Predictions of a model fitted to DFT for known or invented materials:

crystal	symmetry	theory	lowest plasmon excitation energy [eV]
CaCu6S8	R-3	ML-r2SCAN+rVV10	9.4
ZrCr6Ge6	Amm2	ML-r2SCAN	18.7
Hf2Co3Ir	P63/mmc	ML-r2SCAN	17.6
Y3Ga3Al	P-4	ML-r2SCAN	13.8
Ba2S	P4/nmm	ML-r2SCAN+rVV10	6.7
Mo6HfGa	Pm-3	ML-r2SCAN	20.5
Ca2GaSn2	C2/m	ML-r2SCAN	12.5
Na3U2PuS6	C2/m	ML-r2SCAN	15.2
LaMg4Si2	P42/mnm	ML-r2SCAN	13.1
Mg11In9Ni	P63/mcm	ML-r2SCAN	11.3
Y2Zn2In	P4/mbm	ML-r2SCAN	13.0
Si3Ge9Bi4	P6322	ML-r2SCAN	15.8
La2PtCuGe4	Amm2	ML-r2SCAN	14.3
Nb5ZrN5	C2/m	ML-r2SCAN	17.7
Y4Zr3Nb3Ge5C3	Cmm2	ML-r2SCAN	17.4
La4Sc2Ga3Cu12Ni3Ge6	Pmmm	ML-r2SCAN	14.3
Nb4SiP	P4/mcc	ML-r2SCAN	21.0
Pt2ZrIn	Fm-3m	ML-r2SCAN	12.9
Ca2NiPd3Ga2	I4mm	ML-r2SCAN	11.5
Hf6ReSe2	I-4	ML-r2SCAN	19.8
AuP2	Pnnm	ML-r2SCAN	18.5
Pd4Ag2Au3	C2/m	ML-r2SCAN	21.7
LaCrSi2	Cmcm	ML-r2SCAN	14.8
Zr4CuC2As	P-6m2	ML-r2SCAN	17.5
PrAgSn	P422	ML-r2SCAN	12.3
Ca3FeNi4Pt7	Cm	ML-r2SCAN	12.4
GaIn2Al2	I4/mmm	ML-r2SCAN	13.0
PtP3	Im-3	ML-r2SCAN	20.9
Y3Pt3Cr	Cmcm	ML-r2SCAN	12.3
Mg3Zr16Ti9Al8	R3m	ML-r2SCAN	16.3
Y2CdZn2	C2/m	ML-r2SCAN	12.5
MgInCoMo	P31m	ML-r2SCAN	14.5